Machine-learning estimates, not calculations

1. Fm-3m ThN(100) on P63mc CdSe(10-10): estimated r²SCAN+rVV10 (remark: this method failed a lab check: work of separation) interfacial work of separation 1.21 J m⁻²